ML estimates.

With ML-r2SCAN+rVV10, we obtain for orthorhombic MnAu4Sb5 [No. 71] a reflectivity at 650 nm of 71 %.
Calculations on cubic NaTa3Ti4Nb3S17 [No. 216] with ML-r²SCAN yield a reflectivity at 650 nm of 33 %.
Calculations on orthorhombic Nb12InS3 [No. 47] with ML-r²SCAN yield a reflectivity at 650 nm of 60 %.
Calculations on cubic Mn4Ir7As6 [No. 229] with ML-r²SCAN yield a reflectivity at 650 nm of 49 %.
Calculations on orthorhombic Sc5Nb [No. 65] with ML-r²SCAN yield a reflectivity at 650 nm of 55 %.
Calculations on ScAu2Cu [Cmcm] with ML-r²SCAN yield a reflectivity at 650 nm of 55 %.
With ML-r²SCAN, we obtain for hexagonal Ca15Mn2Fe [No. 183] a reflectivity at 650 nm of 69 %.
Calculations on monoclinic Sr3In5Ni2Sn3 [No. 8] with ML-r²SCAN yield a reflectivity at 650 nm of 59 %.
Calculations on Sr4Ag3 [R-3m] with ML-r²SCAN yield a reflectivity at 650 nm of 62 %.
Calculations on trigonal PdCu2Sb6 [No. 162] with ML-r2SCAN+rVV10 yield a reflectivity at 650 nm of 74 %.
Calculations on tetragonal RaSrCu3O7 [No. 123] with ML-r2SCAN+U yield a reflectivity at 650 nm of 38 %.
With ML-r²SCAN, we obtain for tetragonal Sr8CoBi5As3 [No. 111] a reflectivity at 650 nm of 35 %.
Calculations on Y3HfZn16 [I41/a] with ML-r²SCAN yield a reflectivity at 650 nm of 60 %.
With ML-r²SCAN, we obtain for tetragonal Ti4AuNi [No. 123] a reflectivity at 650 nm of 61 %.
With ML-r²SCAN, we obtain for tetragonal Zr5SnP2 [No. 140] a reflectivity at 650 nm of 52 %.
With ML-r²SCAN, we obtain for Ba2PaO4 [Pbam] a reflectivity at 650 nm of 9 %.